a-B₂Ba₂O₅/InGaAs₂ insulator-semiconductor interface by ML-r²SCAN with hybrid band edges, after melting in r²SCAN (remark: this method failed a lab check) -> electron injection barrier 2.87 eV
In0.5Ga0.5As/GaAs on GaAs(001) by ML-HSE06+SOC (remark: this method failed a lab check) -> CBM of GaAs relative to In₀.₅Ga₀.₅As 0.35 eV
Fe₂Ir₂Y₇ (No. 13) by ML-DFT-r2SCAN -> predicted energy gap 0.00 eV
Cs2LiInF6 (Fm-3m) by ML-DFT-r2SCAN -> electron band mass 0.61 m_e
glassy Fe–Cr–B (72 at.% Fe, 16 at.% Cr and 12 at.% B) by ML-DFT-r2SCAN (remark: a learned potential made the glass; the modulus is about 15% above a fully relaxed glass's) -> Young's modulus E 149 GPa
Ti₂Ga₂BaO₈ (No. 14), oxygen interstitial by ML-r²SCAN with HSE06 band edges (remark: further charges may be stable) -> (0/-1) charge transition level above the VBM 2.99 eV
HfAg₂BaF₈ (No. 10) by ML-DFT-r2SCAN -> mh* 11.2 m_e
amorphous Sb84Si16 oxide by ML-r²SCAN+rVV10 (remark: a learned potential made the glass) -> gravimetric density 5.17 g/cm3
Ge–As–Se glass (6 at.% Ge, 25 at.% As and 69 at.% Se) by ML-r²SCAN+rVV10 (remark: a learned potential made the glass) -> Young's modulus E 13.8 GPa
Al₁₂LaO₁₉ (No. 186) by ML-DFT-r2SCAN -> formation energy -3.29 eV atom⁻¹
AgMoS₂O₈ (No. 12) by ML-r²SCAN+U -> predicted energy gap 3.61 eV
NbTaTiOx glass (Nb:Ta:Ti = 72:23:5) by ML-r²SCAN+rVV10 (remark: a learned potential made the glass) -> Young's modulus E 71 GPa
Ca₂Sr₃Si₂N₆ (No. 15), nitrogen vacancy defect, optimal growth conditions for forming the defect by ML-r²SCAN with HSE06 band edges (remark: further charges may be stable) -> defect formation energy at mid-gap 0.71 eV
V₂InK₃O₈ (No. 164) by ML-DFT-HSE06 -> optical dielectric constant 3.08
WMgO₄(010) slab (No. 65) by ML-DFT-r2SCAN -> surface energy 0.48 J/m²
LiGdMg10Se4S8 (P1) by ML-r²SCAN+rVV10 -> G 25.5 GPa
NbTiLa₂NaO₈ (No. 40) by ML-DFT-r2SCAN -> G 56 GPa
junction between AlAs₁₋ₓPₓ (x = 0.8125) and ZnₓMg₁₋ₓS (x = 0.25), pseudomorphic on Ge(110) by ML-HSE06+SOC (remark: this method failed a lab check) -> VBM of AlAs₀.₁₈₇₅P₀.₈₁₂₅ relative to Zn₀.₂₅Mg₀.₇₅S 1.73 eV
Mg₂Cs₃Cl₇ (No. 139) by ML-DFT-HSE06 -> predicted energy gap 6.12 eV
junction between InₓGa₁₋ₓAs (x = 0.625) and In₀.₁₈₇₅Al₀.₈₁₂₅As₀.₁₈₇₅Sb₀.₈₁₂₅, pseudomorphic on InP(110) by ML-HSE06+SOC (remark: this method failed a lab check) -> CBM of In₀.₁₈₇₅Al₀.₈₁₂₅As₀.₁₈₇₅Sb₀.₈₁₂₅ relative to In₀.₆₂₅Ga₀.₃₇₅As 0.80 eV
PbTi3O7 (P21/m), interstitial H by ML-DD-RSH-CAM (remark: further charges may be stable) -> (0/-1) charge transition level above the VBM 3.78 eV
amorphous Sn55Ga33Zr12 oxide by ML-r²SCAN+rVV10 (remark: a learned potential made the glass) -> Young's modulus E 131 GPa
PuPa4Ti2GeO12 (R-3m) by ML-DFT-r2SCAN (remark: without LO-TO splitting) -> maximum zone-center phonon frequency (no LO-TO splitting) 608 cm^-1
Si-W-O-N glass (cation ratio Si:W = 75:25, N/(N+O) = 0.3) by ML-r²SCAN+rVV10 (remark: a learned potential made the glass) -> E_form -2.15 eV atom⁻¹
CaCs₄Br₆ (No. 128) by ML-DFT-HSE06 -> optical dielectric constant 2.70
La0.5Bi0.5Al0.75Sc0.25O3/La0.5Bi0.5Al0.5Ga0.5O3 on CaTiO3(001) by an ML model of a dielectric-dependent hybrid+SOC (remark: this method failed a lab check) -> CBM of La₀.₅Bi₀.₅Al₀.₅Ga₀.₅O₃ relative to La₀.₅Bi₀.₅Al₀.₇₅Sc₀.₂₅O₃ 0.07 eV
Na3Cr3TiO8 (C2/c) by ML-DFT-r2SCAN -> formation energy -2.50 eV atom⁻¹
Ge₃TeS₂ (No. 156), sulfur vacancy diffusion, ion charge: -2, path: the easiest by ML-HSE06 on a learned potential's paths -> diffusion barrier 0.85 eV
Li2RhP (F-43m) by ML-r²SCAN+rVV10 -> predicted energy gap 0.00 eV
Hf5N2 (R-3m), N and Hf on each other's sites, charge: 0 by ML-DFT-r2SCAN -> E_f (close antisite pair) 9.14 eV
amorphous Sb86Y14 oxide by ML-DFT-r2SCAN (remark: a learned potential made the glass) -> predicted electronic gap counting tail states 2.55 eV
NaMn₆O₁₂P (No. 142) by ML-r²SCAN and HSE06 -> optical dielectric constant 4.93